Surrogate-model predictions for materials that may not exist (not first-principles results):

With ML-r²SCAN+rVV10 with HSE06 band edges, we obtain for Ca₃V₂O₈(201) with a NaF(100) overlayer a VBO (NaF relative to Ca₃V₂O₈) of -1.9 eV.
Calculations on TiO₂(110) (P4₂/mnm) with an InSb(111)A overlayer with ML-r²SCAN+rVV10 with HSE06 band edges yield a VBO (InSb relative to TiO₂) of 3.0 eV.
Calculations on ZnCN₂(110) with a Mg₂Si(110) overlayer with ML-r²SCAN+rVV10 with HSE06 band edges yield a VBO (Mg₂Si relative to ZnCN₂) of 2.7 eV.
Calculations on Cmcm La3TaO7(001) on P42/mnm SnO2(110) with ML-r²SCAN+rVV10 with HSE06 band edges yield a VBO (La₃TaO₇ relative to SnO₂) of 1.0 eV.
Calculations on Cmc21 Rb2S3(100) on P41212 TeO2(100) with ML-r²SCAN+rVV10 with HSE06 band edges yield a VBO (Rb₂S₃ relative to TeO₂) of 1.6 eV.
Calculations on hexagonal MoTe₂(0001) with a CaSc₂O₄(001) overlayer with ML-r²SCAN+rVV10 with HSE06 band edges yield a VBO (CaSc₂O₄ relative to MoTe₂) of -1.7 eV.
With ML-r²SCAN+rVV10 with HSE06 band edges, we obtain for BaSiO₃(001) with a ZnSe(111)A overlayer a VBO (ZnSe relative to BaSiO₃) of 2.7 eV.
Calculations on TiO₂(100) (P4₂/mnm) with an AlInAs₂(100) [zincblende (110)] overlayer with ML-r²SCAN+rVV10 with HSE06 band edges yield a VBO (AlInAs₂ relative to TiO₂) of 2.8 eV.